Formula; Space group; Theory; Result
FrNb(PO4)2; P21/c; ML-r2SCAN; hole mass 12 m_e
orthorhombic LiMn₁₂As₂C₂O₂₂; No. 42; ML-r2SCAN+U; hole mass 11 m_e
RbPbTiCl6; P1; ML-r2SCAN+U+rVV10; hole mass 10 m_e
trigonal RhSeF; No. 156; ML-r2SCAN+rVV10; hole mass 1.3 m_e
monoclinic HgZnIn₂GeTe₃; No. 7; an ML model of a calculation of effective masses (r2SCAN on HSE06's structure, without spin-orbit coupling); mean hole mass 0.4 mₑ
monoclinic BaPuV₂O₈; No. 12; ML-r2SCAN; hole mass 10 m_e
triclinic Sr₂₂Nb₁₀O₄₇; No. 1; ML-r2SCAN; hole mass 16 m_e
K2RbIrCl6; R-3; ML-r2SCAN+rVV10; hole mass 7 m_e
BaNd2ZnO5; I4/mcm; ML-r2SCAN; hole mass 1.5 m_e
CsNaLa2Br8; P2/c; ML-r2SCAN+rVV10; hole mass 5 m_e
rhombohedral FrKAl₂Br₈; No. 148; ML-r2SCAN+rVV10; hole mass 8 m_e
orthorhombic LiMg₂GaS₄; No. 31; ML-r2SCAN; hole mass 1.9 m_e
rhombohedral RbFe(CO₃)₂; No. 148; ML-r2SCAN+U; hole mass 5 m_e
trigonal Li₄P₂Se₆; No. 164; ML-r2SCAN; hole mass 0.9 m_e
In2Sn2As2SO12; P-1; ML-r2SCAN+rVV10; hole mass 5 m_e
orthorhombic KYP₂Se₈S₂; No. 19; ML-r2SCAN+rVV10; hole mass 2.6 m_e
orthorhombic Ac₆Sb₃TeH₃Se₂; No. 74; ML-r2SCAN; hole mass 0.6 m_e
orthorhombic Cs₂TlTaO₄; No. 44; ML-r2SCAN; hole mass 2.4 m_e
Cs2Zr(BO3)2; R-3m; ML-r2SCAN+rVV10; hole mass 2.0 m_e
Cs3GaBr6; C2/m; ML-r2SCAN+rVV10; hole mass 4 m_e
monoclinic C₁₇H₈Br₂O₃; No. 15; ML-r2SCAN+rVV10; hole mass 6 m_e
trigonal MnThBr₆; No. 163; ML-r2SCAN+U+rVV10; hole mass 6 m_e
monoclinic NdBi₁₈O₁₆F₂₅; No. 9; ML-r2SCAN; hole mass 9 m_e
trigonal KGaBiH; No. 156; ML-r2SCAN+rVV10; hole mass 0.30 m_e